Estimates, from a fitted model

Each compound, then its ML-estimated E_g [electron-volts]
I0.8Ge0.2Te is 1.02
BaAgGeHSe4 is 1.93
Yb0.63Tb0.37VO4 is 3.52
Ga0.85SbIn0.15 is 0.57
Cu0.7Ag0.3In5S8 is 1.41
Ba0.03Pb0.97O2 [P42/mnm, #136] is 1.63